# ML estimates for possibly hypothetical materials (not calculations)

We ran ML-r2SCAN+rVV10 on glassy Ge$_{0.73}$N$_{0.27}$ (2.327 g/cc) (remark: a learned potential made the glass) and found that its formation energy is 0.13 eV/atom.

We ran ML-r2SCAN+rVV10 on amorphous W18Se82 (remark: a learned potential made the glass) and found that its formation energy is -0.26 eV/atom.

We ran ML-r2SCAN+rVV10 on glassy silicon calcium oxynitride (Ca/(Si+Ca) = 0.12, N/(N+O) = 0.06) (remark: a learned potential made the glass) and found that its formation energy is -2.87 eV/atom.

We ran ML-r2SCAN+rVV10 on glassy In$_{0.54}$Mg$_{0.28}$Sn$_{0.14}$Si$_{0.04}$O$_{1.45}$ (remark: a learned potential made the glass) and found that its formation energy is -2.09 eV/atom.